| Formula | Symmetry | System | Method | Remark | Transition level ε(0/-1) measured from the VBM [eV] |
|---|---|---|---|---|---|
| K2Te2O7 | C2 | Ta on Te's site | ML-DD-RSH-CAM | further charges may be stable | 3.08 |
| barium hydroxide iodide (Ba(OH)I) | Pnma | substitutional Y on the O site (YO) | ML-HSE06 hybrid DFT | further charges may be stable | 4.16 |
| SnZnP14 | Pnma | Zn vacancy (VZn) | ML-HSE06 hybrid DFT | further charges may be stable | 0.58 |
| Hg6Ag5Na4F15 | C2/m | F vacancy (VF) | ML-r2SCAN with HSE06 band edges | further charges may be stable | 1.92 |
| Ga2GeTe | I-42d | substitutional Fe on the Ga site (FeGa) | ML-r2SCAN+rVV10 with HSE06 band edges | further charges may be stable | 0.46 |
| GeSe2O6 | P21/c | interstitial H atom (H(i)) | ML-HSE06 hybrid DFT | further charges may be stable | 4.14 |
| ScYBaO4 | Pnma | substitutional N on the O site (NO) | ML-r2SCAN with HSE06 band edges | further charges may be stable | 1.87 |
| gallium antimonide (GaSb) | P63mc | substitutional Mg on the Ga site (MgGa) | ML-HSE06 hybrid DFT | further charges may be stable | 0.02 |
| SnPbZn2Cs4 | Amm2 | Cs vacancy (VCs) | ML-HSE06 hybrid DFT | further charges may be stable | 0.19 |
| Bi2BaB4O10 | P21/c | substitutional Pr on the Ba site (PrBa) | ML-DD-RSH-CAM | further charges may be stable; 4f levels left out | 4.91 |
| CdCoSeS | R3m | substitutional Li on the Co site (LiCo) | ML-HSE06 hybrid DFT | further charges may be stable | 0.16 |
| orthorhombic barium disilicate | - | substitutional Na on the Ba site (NaBa) | ML-r2SCAN with HSE06 band edges | further charges may be stable | 1.84 |